Machine-learning estimates, not calculations

RuO2(101) with a Ta2GaC(0001) overlayer by ML-predicted r²SCAN+rVV10 -> work of separation W_sep 5.12 J/m^2
ZnTe(100) with a LaS(100) overlayer by ML-predicted r²SCAN+rVV10 (remark: this method failed a lab check: work of separation) -> work of separation W_sep 1.32 J/m^2